Estimated by a model fitted to DFT

Formula; Method; Remark; Work of separation [J/m²]
Cd(0001) on top of Ba3V2O8(0001); ML-predicted r²SCAN+rVV10; this method failed a lab check: work of separation; 0.5
I4/m Nb5Te4(100) on Pnma Ni2Si(001); ML-predicted r²SCAN+rVV10; -; 1.3
MgPd(100) on top of Pd3Te2(010); ML-predicted r²SCAN+rVV10; -; 2.3
PrMg(111) on top of Fe(100); ML-predicted r²SCAN+rVV10; -; 2.9
NdMg2(111) on top of Hf2N2S(0001); ML-predicted r²SCAN+rVV10; this method failed a lab check: work of separation; 2
P42/mnm FeGa3(001) on Fdd2 Ba3P4(100); ML-predicted r²SCAN+rVV10; -; 1.9
ZrSi2(010) on top of Ni2Ge(100); ML-predicted r²SCAN+rVV10; -; 4
Cmc21 WP2(010) on R-3m ScAlCO(01-12); ML-predicted r²SCAN+rVV10; this method failed a lab check: work of separation; 1.6
NiTe2(0001) on top of Bi4O7(010); ML-predicted r²SCAN+rVV10; this method failed a lab check: work of separation; 0.3
Fm-3m Ir(110) on I4/mmm TiAl3(101); ML-predicted r²SCAN+rVV10; -; 5.3
AgGaSe2(103) on top of Ba2TiO4(010); ML-predicted r²SCAN+rVV10; -; 0.8
Rh(111) on SrMoO4(001) (scheelite structure); ML-predicted r²SCAN+rVV10; this method failed a lab check: a work of adhesion's change between two substrates; 0.9